{"formula": "KNa5AlAs3", "sg": "P-1", "case": "(001)-oriented surface", "xc": "ML-r²SCAN", "VBM depth below vacuum [eV]": 2.51}